Within ML-r2SCAN+rVV10, Ge8H12CdN8O4 (P21/c) is found to have an electron effective mass of 1.00 electron masses.